Approximate values from a learned model for known or invented materials.

| compound | theory | interfacial energy per unit area (γ_int) [J/m²] |
|---|---|---|
| YGe on AlP(001) | ML-DFT (r2SCAN) | -0.1 |
| 3C-SiC(001) contacted by Sm | ML-DFT (r2SCAN) | 1.0 |